Ni4Ta (I4/m); ML-r2SCAN; longitudinal wave velocity: 5.39 km s⁻¹
Ba5Ca (P6/mmm); ML-r2SCAN; longitudinal wave velocity: 2.24 km s⁻¹
CsO4RbSc2 (Pc); ML-r2SCAN+rVV10; longitudinal wave velocity: 4.47 km s⁻¹
C10H16CdNb6NiO2 (C2/c); ML-r2SCAN+rVV10; longitudinal wave velocity: 4.43 km s⁻¹
Ti2MnB4 (Immm); ML-r2SCAN; longitudinal wave velocity: 9.90 km s⁻¹
HfPdRh2 (P4/mmm); ML-r2SCAN; longitudinal wave velocity: 5.24 km s⁻¹
CaCr3O8 (C2/m); ML-r2SCAN+U; longitudinal wave velocity: 5.77 km s⁻¹
AgMgO6Se2 (C2/c); ML-r2SCAN; longitudinal wave velocity: 4.39 km s⁻¹
C3Ta2W2 (C2/m); ML-r2SCAN; longitudinal wave velocity: 5.75 km s⁻¹
Nb2NiS2Se5Tl2 (P4); ML-r2SCAN+rVV10; longitudinal wave velocity: 2.74 km s⁻¹
Al12Ga2Mg2MnZn8 (P4/mmm); ML-r2SCAN; longitudinal wave velocity: 5.33 km s⁻¹
CoPuSb (P63mc); ML-r2SCAN; longitudinal wave velocity: 3.57 km s⁻¹
AsC2Ir8 (P4/mmm); ML-r2SCAN; longitudinal wave velocity: 5.31 km s⁻¹
O3PuRb (Pm-3m); ML-r2SCAN; longitudinal wave velocity: 5.24 km s⁻¹
Ca2Mg9Sr (R-3m); ML-r2SCAN; longitudinal wave velocity: 5.63 km s⁻¹
Mg4Al8Zn6FePt (P3m1); ML-r2SCAN; longitudinal wave velocity: 5.35 km s⁻¹